These calculated values have been blurred a little, so none is exact.

What does approximate r2SCAN give for the E$_{rel}$ (lowest found at r = 4.36 Å, q = +1, zero at the nearest pair) of substitutional As on the Si site paired with substitutional Ti on the Si site in 4H-SiC (No. 186)? about 0.19 eV.
Modelling N on O's site next to a vacancy of La in rhombohedral LaAlO3 (R-3c) with approximate r2SCAN, one finds that the E$_{rel}$ (lowest found at r = 4.56 Å, q = -4, zero at the nearest pair) is about 0.18 eV.
In the approximate r2SCAN description of Cl on O's site next to Mg on Al's site in α-Al2O3 (R-3c), the E$_{rel}$ (lowest found at r = 3.43 Å, q = 0, zero at the nearest pair) is about 0.3 eV.
For substitutional As on the N site paired with substitutional Sc on the Ga site in wurtzite GaN (No. 186), approximate r2SCAN gives the E$_{rel}$ (lowest found at r = 3.74 Å, q = 0, zero at the nearest pair) as -0.27 eV.
Using approximate r2SCAN, we find that the E$_{rel}$ (lowest found at r = 4.54 Å, q = -1, zero at the nearest pair) for substitutional La on the Hf site paired with substitutional Zr on the Hf site in monoclinic HfO$_2$ (No. 14) is 0.1 eV.
For substitutional Ge on the Al site paired with substitutional O on the N site in w-AlN, the approximate r2SCAN E$_{rel}$ (lowest found at r = 4.37 Å, q = +2, zero at the nearest pair) is -0.4 eV.
Approximate r2SCAN | B on Ge's site next to C on Ge's site in diamond-cubic Ge (Fd-3m) | E$_{rel}$ (lowest found at r = 4.71 Å, q = -1, zero at the nearest pair) | -0.59 eV
The approximate r2SCAN E$_{rel}$ (lowest found at r = 4.47 Å, q = +1, zero at the nearest pair) for substitutional Al on the Ga site paired with substitutional Ge on the Ga site in monoclinic Ga$_2$O$_3$ is about 0.0 eV.
Result for substitutional Ge paired with substitutional O in C (No. 227), approximate r2SCAN level, E$_{rel}$ (lowest found at r = 2.95 Å, q = +2, zero at the nearest pair): 1.63 eV.
The value we adopt for the approximate r2SCAN E$_{rel}$ (lowest found at r = 4.98 Å, q = 0, zero at the nearest pair) of substitutional Hf on the In site paired with substitutional N on the O site in cubic In$_2$O$_3$ is about -0.05 eV.
Going by approximate r2SCAN, the E$_{rel}$ (lowest found at r = 3.9 Å, q = +2, zero at the nearest pair) for F on O's site next to Si on Sc's site in cubic Sc2O3 (Ia-3) should be about 0.3 eV.
The E$_{rel}$ (lowest found at r = 4.39 Å, q = 0, zero at the nearest pair) that approximate r2SCAN assigns to N on O's site next to Si on Al's site in θ-Al2O3 (C2/m) is about 0.84 eV.
We consider substitutional Mg on the Si site paired with substitutional O on the N site in β-Si$_3$N$_4$ (No. 176), for which the approximate r2SCAN E$_{rel}$ (lowest found at r = 3.91 Å, q = -1, zero at the nearest pair) is about 1.5 eV.
The approximate r2SCAN functional places the E$_{rel}$ (lowest found at r = 3.73 Å, q = +1, zero at the nearest pair) for substitutional As on the N site paired with substitutional Si on the Ga site in wurtzite GaN (No. 186) at 0.22 eV.
Evaluating the E$_{rel}$ (lowest found at r = 4.26 Å, q = -1, zero at the nearest pair) for C on O's site next to F on O's site in monoclinic HfO2 (P21/c) with approximate r2SCAN gives about 0.21 eV.
